Machine-learning estimates, not calculations

ML-predicted r2SCAN+rVV10 gives the hexagonal HfB2 (10-11)/cubic HfC (100) interface a work of separation of 2.6 J m⁻². ML-predicted r2SCAN+rVV10 gives the hexagonal TiB2 (10-12)/cubic PdCu3 (110) interface a work of separation of 3.8 J m⁻². ML-predicted r2SCAN+rVV10 predicts that the monoclinic NdS2 (100)/tetragonal CuGaSe2 (110) interface has a work of separation of 0.7 J m⁻². ML-predicted r2SCAN+rVV10 gives the Sr (001)/rock salt-type NaF (001) interface (remark: this method failed a lab check: a work of adhesion's change between two substrates) a work of separation of 0.3 J m⁻². ML-predicted r2SCAN+rVV10 predicts that P63/mmc Tl(10-10) on Im-3m Na(110) has a work of separation of 0.8 J m⁻². ML-predicted r2SCAN+rVV10 gives the hexagonal Ni3N (0001)/hexagonal NiSb (0001) interface a work of separation of 3.6 J m⁻². ML-predicted r2SCAN+rVV10 gives the trigonal Ti3O (10-11)/cubic LiCl (100) interface (remark: this method failed a lab check: work of separation) a work of separation of 0.7 J m⁻². ML-predicted r2SCAN+rVV10 gives the cubic LaNi2 (110)/hexagonal TaB2 (0001) interface a work of separation of 4.3 J m⁻². ML-predicted r2SCAN+rVV10 predicts that the TiAl (101)/δ-MoN-type MoN (10−11) interface (remark: this method has passed no lab check, and failed one on pairs that react) has a work of separation of 3.9 J m⁻². ML-predicted r2SCAN+rVV10 predicts that the AlB2-type ThNi2 (10-10)/hexagonal LiO (10-10) interface (remark: this method failed a lab check: work of separation) has a work of separation of 3.7 J m⁻². ML-predicted r2SCAN+rVV10 predicts that the hexagonal Mg (0001)/tetragonal Sn (101) interface has a work of separation of 1.2 J m⁻². ML-predicted r2SCAN+rVV10 gives C2/m NbAs2(20-1) on Fm-3m Rb2O(100) (remark: this method failed a lab check: work of separation) a work of separation of 0.6 J m⁻².